Task: estimate the ML-r2SCAN+rVV10 result for NaAlI<sub>3</sub> (space group P2<sub>1</sub>/m).
Answer: hole effective mass m<sub>h</sub>* 2.51 m_0

Task: estimate the ML-r2SCAN+U+rVV10 result for Ge<sub>2</sub>VI<sub>6</sub> (space group C2/m).
Answer: hole effective mass m<sub>h</sub>* 1.86 m_0

Task: estimate the ML-r2SCAN+U result for TlCr<sub>10</sub>NiP<sub>12</sub>O<sub>48</sub> (space group R3).
Answer: hole effective mass m<sub>h</sub>* 14.8 m_0

Q: What does ML-r²SCAN give for Sr<sub>9</sub>Ac<sub>4</sub>La<sub>2</sub>Ge<sub>9</sub>O<sub>36</sub> (space group P1)?
A: The hole effective mass m<sub>h</sub>* is 7.9 m_0.

Q: What does ML-r²SCAN give for Pt31RhS32 (space group P212121)?
A: The hole effective mass m<sub>h</sub>* is 1.97 m_0.

Q: What does ML-r2SCAN+rVV10 give for CsTcO<sub>2</sub>F<sub>4</sub> (space group P-42<sub>1</sub>m)?
A: The hole effective mass m<sub>h</sub>* is 38 m_0.

Q: What does ML-r2SCAN+U give for Rb<sub>2</sub>LiF<sub>6</sub> (space group Fm-3m)?
A: The hole effective mass m<sub>h</sub>* is 11.4 m_0.

Q: What does ML-r2SCAN+U give for Mg4O3F5 (space group Cmcm)?
A: The hole effective mass m<sub>h</sub>* is 8.3 m_0.

Q: What does ML-r²SCAN give for Mg<sub>31</sub>CrO<sub>32</sub> (space group P4/mmm)?
A: The hole effective mass m<sub>h</sub>* is 27.0 m_0.

Task: estimate the ML-r2SCAN+rVV10 result for C<sub>13</sub>H<sub>13</sub>NS<sub>3</sub> (space group P-1).
Answer: hole effective mass m<sub>h</sub>* 6.1 m_0

Q: What does ML-r2SCAN+rVV10 give for Sr<sub>2</sub>PaN<sub>3</sub> (space group Fddd)?
A: The hole effective mass m<sub>h</sub>* is 1.13 m_0.

Task: estimate the ML-r2SCAN+U result for NiScAsO<sub>6</sub> (space group P4<sub>2</sub>nm).
Answer: hole effective mass m<sub>h</sub>* 2.35 m_0

Q: What does ML-r2SCAN+rVV10 give for C<sub>10</sub>H<sub>14</sub>N<sub>8</sub>O<sub>5</sub> (space group Cc)?
A: The hole effective mass m<sub>h</sub>* is 11.9 m_0.

Q: What does ML-r2SCAN+U+rVV10 give for Pb2VO(PO4)2 (space group P21/c)?
A: The hole effective mass m<sub>h</sub>* is 13.2 m_0.

Q: What does ML-r2SCAN+U give for Cs<sub>2</sub>TiMn<sub>2</sub>F<sub>13</sub> (space group P6<sub>3</sub>)?
A: The hole effective mass m<sub>h</sub>* is 26.5 m_0.

Task: estimate the ML-r2SCAN+U+rVV10 result for Mg<sub>26</sub>BeO<sub>27</sub> (space group Fm-3m).
Answer: hole effective mass m<sub>h</sub>* 3.9 m_0

Task: estimate the ML-r²SCAN result for Zn<sub>3</sub>SeF<sub>3</sub> (space group R-3).
Answer: hole effective mass m<sub>h</sub>* 2.00 m_0

Task: estimate the ML-r²SCAN result for KAsV2O8 (space group P-3).
Answer: hole effective mass m<sub>h</sub>* 4.8 m_0

Task: estimate the ML-r²SCAN result for CuTiO3 (space group P21/c).
Answer: hole effective mass m<sub>h</sub>* 6.7 m_0

Q: What does ML-r²SCAN give for Rb<sub>3</sub>NaRu<sub>2</sub>O<sub>8</sub> (space group P-3m1)?
A: The hole effective mass m<sub>h</sub>* is 18.7 m_0.

Q: What does ML-r2SCAN+rVV10 give for C<sub>16</sub>H<sub>14</sub>Cu<sub>2</sub>I<sub>2</sub>S<sub>2</sub> (space group P-1)?
A: The hole effective mass m<sub>h</sub>* is 7.0 m_0.

Task: estimate the ML-r2SCAN+rVV10 result for NaLi<sub>3</sub>Bi<sub>2</sub>Sb<sub>2</sub>Se<sub>2</sub>S<sub>6</sub> (space group P3m1).
Answer: hole effective mass m<sub>h</sub>* 0.93 m_0

Q: What does ML-r²SCAN give for LaRh(BO<sub>3</sub>)<sub>2</sub> (space group R-3)?
A: The hole effective mass m<sub>h</sub>* is 3.7 m_0.

Q: What does ML-r²SCAN give for Ba<sub>7</sub>Th(BO<sub>3</sub>)<sub>6</sub> (space group R-3)?
A: The hole effective mass m<sub>h</sub>* is 10.2 m_0.

Q: What does ML-r2SCAN+U give for HfV<sub>3</sub>O<sub>8</sub> (space group Pc)?
A: The hole effective mass m<sub>h</sub>* is 7.1 m_0.

Task: estimate the ML-r2SCAN+rVV10 result for RbH2SeBr (space group Pmma).
Answer: hole effective mass m<sub>h</sub>* 1.55 m_0

Q: What does ML-r2SCAN+rVV10 give for Na<sub>3</sub>Ba<sub>3</sub>As<sub>2</sub>N (space group P-62m)?
A: The hole effective mass m<sub>h</sub>* is 0.54 m_0.

Q: What does ML-r2SCAN+rVV10 give for SrSn<sub>2</sub>PSe<sub>3</sub>O<sub>2</sub> (space group Pc)?
A: The hole effective mass m<sub>h</sub>* is 0.71 m_0.

Q: What does ML-r2SCAN+rVV10 give for CsLiTl<sub>2</sub>Cl<sub>4</sub> (space group P2/m)?
A: The hole effective mass m<sub>h</sub>* is 1.21 m_0.

Q: What does ML-r²SCAN give for Er2UTe5 (space group P2)?
A: The hole effective mass m<sub>h</sub>* is 1.38 m_0.

Q: What does ML-r²SCAN give for Na<sub>2</sub>MgSiO<sub>4</sub> (space group Pnma)?
A: The hole effective mass m<sub>h</sub>* is 6.6 m_0.

Task: estimate the ML-r2SCAN+U+rVV10 result for VCrO<sub>5</sub> (space group P4/n).
Answer: hole effective mass m<sub>h</sub>* 7.3 m_0